These calculated values have been blurred a little, so none is exact

{"formula": "monoclinic ZrO2", "case": "Ge incorporated on the Zr sublattice neighboring Ge incorporated on the Zr sublattice (GeZr–GeZr)", "xc": "approximate HSE", "binding energy for EF = Ev + Eg/2 (positive if bound) [eV]": 0.52}
{"formula": "monoclinic HfO2", "sg": "P21/c", "case": "Lu on Hf's site next to Sc on Hf's site", "xc": "approximate HSE", "binding energy for neutral pair from neutral constituents (positive if bound) [eV]": 0.81}
{"formula": "β-Si3N4", "sg": "P63/m", "case": "Ti incorporated on the Si sublattice neighboring B incorporated on the Si sublattice (TiSi–BSi)", "xc": "approximate HSE", "binding energy for n-type limit, EF = Ec (positive if bound) [eV]": -0.68}
{"formula": "zincblende GaAs", "sg": "F-43m", "case": "Se incorporated on the As sublattice neighboring Cu incorporated on the Ga sublattice (SeAs–CuGa)", "xc": "approximate HSE", "binding energy for (Cu_Ga-Se_As) (q = -1) from Cu_Ga (q = -2) + Se_As (q = +1) (positive if bound) [eV]": 1.24}
{"formula": "alpha-Al2O3", "sg": "R-3c", "case": "Y on Al's site next to a vacancy of Al", "xc": "approximate HSE", "remark": "Y_Al–v_Al(+1) can rearrange into a lower defect; the host may rearrange around Y_Al–v_Al(+1); Y_Al–v_Al can rearrange into a lower defect", "ε(+1/0) − Ev [eV]": 0.71}
{"formula": "HfZrO4", "sg": "Pc", "case": "Al on Zr's site next to W on Hf's site, an ordered alloy", "xc": "approximate HSE", "binding energy for (Al_Zr-W_Hf) (q = +1) from Al_Zr (q = -1) + W_Hf (q = +2) (positive if bound) [eV]": 0.42}
{"formula": "4H-SiC", "sg": "P63mc", "case": "B on Si's site next to S on C's site", "xc": "approximate HSE", "ε(+1/0) − Ev [eV]": 2.49}
{"formula": "wurtzite AlN", "sg": "P63mc", "case": "Y on Al's site next to a vacancy of Al", "xc": "approximate HSE", "remark": "Y_Al–v_Al can rearrange into a lower defect; v_Al can rearrange into a lower defect", "binding energy for (Y_Al-v_Al) (q = 0) from Y_Al (q = 0) + v_Al (q = 0) (positive if bound) [eV]": 0.57}
{"formula": "bixbyite In2O3", "sg": "Ia-3", "case": "N on O's site next to interstitial F", "xc": "approximate HSE", "remark": "N_O–F_i(+1) can rearrange into a lower defect; the host may rearrange around N_O–F_i(+1); N_O–F_i can rearrange into a lower defect; F_i can rearrange into a lower defect", "binding energy for EF = Ev + Eg/2 (positive if bound) [eV]": 1.08}
{"formula": "zincblende SiGe", "case": "H interstitial neighboring Sn incorporated on the Ge sublattice (H_i–Sn_Ge), an ordered alloy", "xc": "approximate HSE", "remark": "Sn_Ge(0) can rearrange into a lower defect", "binding energy for (Sn_Ge-H_i) (q = -1) from Sn_Ge (q = 0) + H_i (q = -1) (positive if bound) [eV]": -0.01}
{"formula": "hexagonal La2O3", "sg": "P-3m1", "case": "Y incorporated on the La sublattice neighboring N incorporated on the O sublattice (YLa–NO)", "xc": "approximate HSE", "remark": "the host may rearrange around N_O–Y_La(+2); the host may rearrange around N_O(+2)", "binding energy for (N_O-Y_La) (q = +2) from N_O (q = +2) + Y_La (q = 0) (positive if bound) [eV]": 0.53}
{"formula": "zincblende ZnS", "case": "H interstitial migration, -1 charge state", "xc": "approximate HSE", "E_mig for 3D diffusion [eV]": 1.52}